Estimates from a network trained on simulations for possibly hypothetical materials (not first-principles results):

According to ML-r2SCAN+rVV10, amorphous Si90Hf10 oxynitride with 66% N (remark: a learned potential made the glass) has an elastic modulus of 188 GPa.
At the ML-r2SCAN level, the Mg-Hf-In compound Mg4HfIn7 in P2/m, monoclinic shows a rigidity modulus of 21 GPa.
According to ML-r2SCAN, a crystalline Zr3RuC4/amorphous ZrO2 stack (remark: a learned potential made the glass; this method failed a lab check) has a Φm,eff of 4.0 eV.
At the ML-r2SCAN+rVV10 level, amorphous Sb44Ge6Te50 (remark: a learned potential made the glass) shows a per-atom formation energy of 0.0 eV atom⁻¹.